{"compound": "CsNiO2Cl", "space_group": "Ama2, orthorhombic", "method": "ML-r²SCAN+U", "estimated band gap [eV]": 1.51}
{"compound": "garnet-type La3Lu2Ga3O12", "method": "ML-r2SCAN meta-GGA", "remark": "without LO-TO splitting", "highest zone-center phonon [cm⁻¹]": 688}
{"compound": "BaSc10As4H2S7", "space_group": "Pmma", "method": "ML-DFT (PBEsol)", "shear modulus [GPa]": 48.2}
{"compound": "CdSnF6", "space_group": "R-3, rhombohedral", "system": "S_F center", "method": "ML-HSE06 hybrid DFT", "remark": "further charges may be stable", "transition level above valence band (0/-1) [eV]": 4.98}
{"compound": "HfSi2 on 6H-SiC(000-1)", "method": "ML-r2SCAN meta-GGA", "interface energy [J/m²]": 1.72}
{"compound": "Fm-3m KCl(100) on Pnma SrZnO2(001)", "method": "ML-r²SCAN+rVV10", "remark": "this method failed a lab check", "work of separation [J/m²]": 0.59}
{"compound": "CoV3S9", "space_group": "Cc, monoclinic", "method": "ML-HSE06 hybrid DFT", "formation energy [eV per atom]": -0.77}
{"compound": "Na3In2Bi5Au3", "space_group": "P-62m", "system": "(30-32) surface", "method": "ML-r²SCAN+rVV10", "surface energy [J/m²]": 0.49}
{"compound": "monolayer h-BN on Fe(110)", "method": "ML-r²SCAN+rVV10", "unrelaxed work of separation [J/m²]": 1.15}
{"compound": "Er2CuAg", "space_group": "P4/mmm, tetragonal", "system": "(110)-oriented surface", "method": "ML-RPBE", "adsorption energy of N by RPBE [eV]": -1.45}
{"compound": "Ta29AsN50", "space_group": "Cm, monoclinic", "system": "neutral Vac_N center, N-rich limit", "method": "ML-r2SCAN meta-GGA", "formation energy [eV]": 0.29}
{"compound": "Rb2BrF", "space_group": "P4/nmm", "method": "ML-r²SCAN+rVV10", "shear modulus [GPa]": 8.8}